Estimated by a model fitted to DFT

Fm-3m MgO(100) on I-42m Cu2CdGeSe4(001); ML-predicted r2SCAN+rVV10; separation work: 0.5 J m⁻²